Estimates for ideal, clean interfaces

ML-predicted r2SCAN+rVV10 run on Co2MnGe(100) on MoSi2(001) finished: work per unit area to separate the interface into two free surfaces = 4.5 J/m²
ML-predicted r2SCAN+rVV10 run on NbGe2(10-11) on FeNi(100) finished: work per unit area to separate the interface into two free surfaces = 3.52 J/m²
ML-predicted r2SCAN+rVV10 run on Fm-3m AgBr(100) on P21/m Bi2In4S9(100) finished: work per unit area to separate the interface into two free surfaces = 0.38 J/m²
ML-predicted r2SCAN+rVV10 run on BaMg2P2(10-11) on CaMg2N2(10-11) finished: work per unit area to separate the interface into two free surfaces = 0.96 J/m²
ML-predicted r2SCAN+rVV10 run on TmAu(100) on V2AlC(0001) finished: work per unit area to separate the interface into two free surfaces = 3.62 J/m²
ML-predicted r2SCAN+rVV10 run on Fd-3m HfMo2(111) on Pm-3m TiIr3(100) finished: work per unit area to separate the interface into two free surfaces = 6.25 J/m²
ML-predicted r2SCAN+rVV10 run on Ir(111) on Nb5B6(010) finished: work per unit area to separate the interface into two free surfaces = 5.67 J/m²
ML-predicted r2SCAN+rVV10 run on Y2C3(110) on LaCuOSe(102) (remark: this method failed a lab check: work of separation) finished: work per unit area to separate the interface into two free surfaces = 1.47 J/m²